Task: estimate the ML-r²SCAN+rVV10 result for the (310) surface of Ge10Se3 [Im-3].
Answer: E_surf 0.9 J/m^2

Task: estimate the ML-DFT (r2SCAN) result for the (100) surface of LaY3(BO3)4 [Pmmm].
Answer: E_surf 0.9 J/m^2